Estimates for ideal, clean interfaces

compound & functional & remark & work of separation [J/m²] \\
\hline
rhombohedral Pt₂Te₃ (0001) on top of rhombohedral Bi (011̄5) & surrogate r2SCAN+rVV10 & - & 0.34 \\
hexagonal TaB₂ (0001) on top of tetragonal WSi₂ (001) & surrogate r2SCAN+rVV10 & - & 4.78 \\
face-centered cubic Rh (100) on top of orthorhombic SrSn (001) & surrogate r2SCAN+rVV10 & - & 2.71 \\
tetragonal NbP (001) on top of monoclinic TaAs₂ (201̄) & surrogate r2SCAN+rVV10 & - & 3.6 \\
FeB-type ZrGe (010) on top of TiSi₂ (001) (Cmcm) & surrogate r2SCAN+rVV10 & - & 2.5 \\
SiO₂ (001) (P4₁2₁2) on top of rhombohedral UO₂F₂ (0001) & surrogate r2SCAN+rVV10 & - & 1.23 \\
Cmcm TiSi2(010) on R-3m BaGeF6(01-12) & surrogate r2SCAN+rVV10 & this method failed a lab check: work of separation & 1.1 \\
rhombohedral Pd₂₀Te₇ (011̄2) on top of NaCl-type ErAs (100) & surrogate r2SCAN+rVV10 & - & 1.75 \\